Machine-learning estimates, not calculations

H at an interstitial site and Mo substituting for Zr on neighbouring sites in monoclinic ZrO2 was studied in surrogate HSE06 (remark: shallow levels aren't counted), where its thermodynamic charge transition level (-2/-3) from the valence band equals 5.21 eV.
Within estimated HSE06, Ag on B's site next to interstitial Be in bulk hexagonal BN is found to have an energy lowering upon pairing, Ag_B(-2) + Be_i(+2) → Ag_B–Be_i(0) of 4.93 eV.
Sn on Si's site next to Sr on Si's site in α-quartz SiO2 (space group P3221) was studied in ML-estimated HSE06 (remark: shallow levels aren't counted), where its transition level above valence band (+2/+1) equals 0.54 eV.
Interstitial cobalt paired with interstitial fluorine in silicon was studied in ML-HSE06, where its binding energy for E_F pinned at the valence band's top equals -0.14 eV.
Within surrogate HSE06, carbon on the oxygen site paired with a rhenium atom occupying a gallium site in β-Ga2O3 (space group C2/m) (remark: shallow levels aren't counted) is found to have a transition level above valence band (+1/0) of 2.9 eV.
Within surrogate HSE06, interstitial vanadium next to an Al substitutional on Mg in MgO (magnesia) is found to have an E$_b$ ($\mathrm{Al_{Mg}}$[+1] + $\mathrm{vanadium_{i}}$[+3] -> ($\mathrm{Al_{Mg}}$–$\mathrm{vanadium_{i}}$)[+4], energy cost of separating the pair) of -1 eV.
Within estimated HSE06, Ag on Zn's site next to Cu on Zn's site in wurtzite ZnO is found to have a fixed-charge binding energy (q = -1) of 0.19 eV.
The first-neighbour pair formed by a single Pt atom replacing Ge and As at a site normally held by Si in zinc-blende SiGe (space group F-43m) (an ordered alloy) was studied in ML-predicted HSE06, where its neutral binding energy equals 1.17 eV.
Within ML-estimated HSE06, the 1NN complex of a single Ti atom replacing Cd with As substituting for Te in zinc-blende CdTe (space group F-43m) is found to have a binding energy (positive if they attract) (As_Te(-1) + Ti_Cd(0) → As_Te–Ti_Cd(-1)) of 0.22 eV.
Within estimated HSE06, the V_Se-C_i complex in zinc-blende ZnSe is found to have a neutral complex dissociation energy of 1.71 eV.
Within surrogate r2SCAN, vacancy-mediated I_O (V_O partner) carrying total charge +1 in Al2O3 (space group C2/m) (θ-phase) is found to have a hopping barrier for long-range diffusion of 4.16 eV.
Within ML-HSE06, the In_Be-P_Be complex in wurtzite BeO (remark: shallow levels aren't counted) is found to have a thermodynamic -2/-4 level above the valence band of 8.85 eV.
Within ML-estimated HSE06, the first-neighbour pair formed by Fe substituting for Al and Ga at a site normally held by Al in wurtzite AlN (remark: shallow levels aren't counted) is found to have a thermodynamic 0/-1 level above the valence band of 3.39 eV.
Hf hopping via vacancies in GaP (space group F-43m) (zinc-blende, on Ga's site, paired with a vacancy of Ga, charge -2) was studied in ML-predicted r2SCAN, where its activation energy for migration equals 2.11 eV.
The Be_Mo-Se_S complex in 2H-MoS2 (space group P63/mmc) was studied in estimated HSE06 (remark: shallow levels aren't counted), where its -2/-3 charge-state transition energy above the VBM equals 1.12 eV.
Within surrogate r2SCAN, the +4 state of Mo_i in SnO2 (rutile) is found to have a migration barrier of 1.41 eV.